Estimates for ideal, clean interfaces

the Pd(001)/GeO2(100) (rutile structure) interface was studied in ML-predicted r2SCAN+rVV10 (remark: this method failed a lab check: a work of adhesion's change between two substrates), where its work of separation equals 0.8 J/m².
Within ML-predicted r2SCAN+rVV10, rhombohedral InF3(10-14)/orthorhombic K2S3(100) is found to have a work of separation of 1.3 J/m².
orthorhombic PdSi(101)/orthorhombic Sr2Ge(001) was studied in ML-predicted r2SCAN+rVV10 (remark: this method failed a lab check: work of separation), where its work of separation equals 1.7 J/m².
Within ML-predicted r2SCAN+rVV10, Pnma PtSi(100) on Pnma Pt3Ge2(001) is found to have a work of separation of 2.1 J/m².
Within ML-predicted r2SCAN+rVV10, orthorhombic CaAg(001)/tetragonal Ta2B(001) is found to have a work of separation of 2.3 J/m².
orthorhombic CaTi2O4(001)/tetragonal CuBS2(103) was studied in ML-predicted r2SCAN+rVV10 (remark: this method failed a lab check: work of separation), where its work of separation equals 1.7 J/m².
rhombohedral BiAlO3(11-20)/cubic TlBr(110) was studied in ML-predicted r2SCAN+rVV10, where its work of separation equals 0.7 J/m².
Im-3 IrAs3(100) on P4mm PbTiO3(210) was studied in ML-predicted r2SCAN+rVV10, where its work of separation equals 0.9 J/m².
cubic TmIn3(100)/cubic V3Ge(110) was studied in ML-predicted r2SCAN+rVV10, where its work of separation equals 3.5 J/m².
cubic Ag(110)/cubic KMgH3(110) was studied in ML-predicted r2SCAN+rVV10 (remark: this method failed a lab check: work of separation), where its work of separation equals 1 J/m².
monoclinic YNbO4(010)/cubic K2Pt(110) was studied in ML-predicted r2SCAN+rVV10, where its work of separation equals 0.7 J/m².
Within ML-predicted r2SCAN+rVV10, cubic Al(111)/tetragonal BaHfN2(001) (remark: this method failed a lab check: work of separation) is found to have a work of separation of 1 J/m².
Within ML-predicted r2SCAN+rVV10, Mg(0001) on Ga2O3(11−20) (corundum structure) (remark: this method failed a lab check: a work of adhesion's change between two substrates) is found to have a work of separation of 2.3 J/m².
orthorhombic NiSb2(101)/rhombohedral Ga3PO7(11-20) was studied in ML-predicted r2SCAN+rVV10 (remark: this method failed a lab check: work of separation), where its work of separation equals 1.5 J/m².
Within ML-predicted r2SCAN+rVV10, tetragonal TiAl3(001)/tetragonal CuGaSe2(101) (remark: this method failed a lab check: work of separation) is found to have a work of separation of 1.9 J/m².
Fm-3m Ir(111) on P-421m BaTe3(101) was studied in ML-predicted r2SCAN+rVV10 (remark: this method failed a lab check: work of separation), where its work of separation equals 1.9 J/m².